Q: What does ML-HSE06 + SOC give for the interface of Ga0.25In0.75P with In0.4375Ga0.5625As0.125P0.875 on GaAs(001) (remark: this method failed a lab check)?
A: The conduction band step from In0.75Ga0.25P to In0.4375Ga0.5625As0.125P0.875 is 0.19 eV.

Q: What does ML-DFT (r2SCAN) give for BaPdF5 in C2/c, monoclinic?
A: The predicted band gap E_g is 0.94 eV.

Task: estimate the ML model of a dielectric-dependent hybrid + SOC result for KNb0.5Sb0.5O3/SrGeO3 on LaAl0.75Ga0.25O3(001) (remark: this method failed a lab check).
Answer: valence band step from SrGeO3 to KNb0.5Sb0.5O3 -0.57 eV

Task: estimate the ML-DFT (r2SCAN) result for the Ba6Gd3In2GeNO15 (110) surface in Cmc21, orthorhombic.
Answer: valence band maximum below the vacuum level 3.49 eV

Task: estimate the ML-hybrid DFT (HSE06) result for (Ag2Se2S)(CF3SO3) in P21/c, monoclinic.
Answer: predicted band gap E_g 1.88 eV

Task: estimate the ML-r²SCAN+rVV10 result for amorphous As41Ga7Se27Te25 (remark: a learned potential made the glass).
Answer: modulus of elasticity 20.1 GPa

Q: What does ML-hybrid DFT (HSE06) give for amorphous Ta0.38Si0.24La0.21Al0.17O2 (remark: a learned potential made the glass)?
A: The predicted E_gap (incl. tail states) is 5.17 eV.

Q: What does ML-r²SCAN+rVV10 give for amorphous Sn11Fe6Se65Te18 (remark: a learned potential made the glass)?
A: The mass density ρ_m is 4.83 g/cm^3.

Task: estimate the ML model of the study of adsorption in HSE06 (starting from r²SCAN+rVV10's structures) result for the Fe3Al2B2 (100) surface in Cmmm, orthorhombic.
Answer: O adsorption energy (HSE06) -1.26 eV

Q: What does ML-r²SCAN with HSE06 band edges give for a film of Lu5Si3 on Si(110), with interfacial Al (remark: this method failed a lab check)?
A: The electron Schottky barrier is 0.37 eV.

Q: What does ML-hybrid DFT (HSE06) give for MgCa3Se4 in P-43m, cubic?
A: The ε_∞ is 3.66.

Q: What does ML-RPBE give for the NdBi2 (111) surface in Cmcm, orthorhombic?
A: The RPBE-calculated adsorption energy E_ads for OH is -0.84 eV.

Task: estimate the ML-r²SCAN with HSE06 band edges result for Rh2Si on GaN(000-1) (remark: this method failed a lab check).
Answer: electron Schottky barrier 1.05 eV

Task: estimate the ML-r²SCAN+rVV10 with HSE06 band edges result for R-3c Ti2O3(0001)/Fm-3m K2Se(110) (remark: this method failed a lab check).
Answer: electron Schottky barrier 0.34 eV

Q: What does ML-DFT (r2SCAN) give for La3Mg3Al17Ni2Ir10 in P21/c, monoclinic?
A: The formation energy is -0.84 eV atom⁻¹.

Task: estimate the ML-r²SCAN+rVV10 result for MoSe2 monolayer contacted by IrTe2.
Answer: unrelaxed work of adhesion 0.32 J/m^2

Q: What does ML-DFT (r2SCAN) give for the beta-LiAlO2 (110) surface?
A: The valence band maximum below the vacuum level is 5.43 eV.

Task: estimate the ML-DFT (r2SCAN) result for the (011) surface of Ca2V2O5 in Pmma.
Answer: surface energy γ 1.21 J/m^2

Q: What does ML-hybrid DFT (HSE06) give for Zr(NH3)2C2O4 in C2/c, monoclinic?
A: The predicted band gap E_g is 5.60 eV.

Q: What does ML-DFT (r2SCAN) give for U(TeO3)(SO4) in P21/c, monoclinic?
A: The electronic part of the relative permittivity at the r²SCAN level is 3.72.

Task: estimate the ML-DFT (r2SCAN) result for a film of Ti5Ge3 on InAlP2(110).
Answer: areal energy density of the interface 0.31 J/m^2

Q: What does ML-r²SCAN with HSE06's shift give for amorphous Si78Al17Ca5 oxynitride with 11% N (remark: a learned potential made the glass; this method failed a lab check)?
A: The predicted Tauc optical gap is 6.30 eV.

Q: What does ML-DFT (r2SCAN) give for a Va_Sc^{×} center in Sc3Ru2Sb9 in Immm, orthorhombic (μ_Sc at the Sc-rich limit)?
A: The energy of formation is 2.67 eV.

Task: estimate the ML-hybrid DFT (HSE06) result for LiGaTe2 in Pc, monoclinic (remark: without LO-TO splitting).
Answer: highest optical phonon frequency at Γ 327 cm-1